Approximate values from a learned model for possibly hypothetical materials.

hexagonal Mn₂AlCo₂Cu₂Sn (space group P6₃mc) / ML-r2SCAN / R_min at the reflectivity dip 43.8 %